Machine-learning estimates, not calculations

wurtzite GaN (P63mc), V_N-Cl_i pair by ML-estimated HSE06 -> binding energy in the neutral charge state 2.76 eV
monoclinic ZrO2, F on O's site next to Zn on Zr's site by ML-estimated HSE06 -> complex binding energy for total charge +1 0.45 eV